In place of calculations or measurements, all entries below give a machine-learned model's estimate of what the named method would yield. Some random noise has been added.

The ML-estimated r²SCAN value of the best-site segregation energy for the IrSn₂/Ge(110) heterointerface hosting one platinum atom in an interstitial position (remark: an idealized interface) is -1.45 eV.
ML-estimated r²SCAN segregation energy (dopant energy at the best interface site minus that inside the semiconductor) for a single vanadium interstitial at the interface of PtAl₂ on Si(110) (remark: an idealized interface): about -2.6 eV.
The ML-estimated r²SCAN dopant segregation energy for ZrMo₂ on Si(111) with an extra hafnium atom between lattice sites at the interface (remark: an idealized interface) is -2.4 eV.
Density functional theory with ML-estimated r²SCAN puts the segregation energy for the Pt₂Ge (Fe2P type)/Si(111) interface with chromium at an interstitial site (remark: an idealized interface) at -1.3 eV.
The energy of segregation (dopant at the optimal interface site minus dopant in the semiconductor) obtained with ML-estimated r²SCAN for a single sulfur interstitial where YTe (relaxed from COD 9008769) meets Si(111) (remark: an idealized interface) is -5.17 eV.
